- hexagonal Nb2AlC (0001) on monoclinic TaON (111): ML-r2SCAN+rVV10 with HSE06 band edges (remark: this method failed a lab check) n-type Schottky barrier height 0.38 eV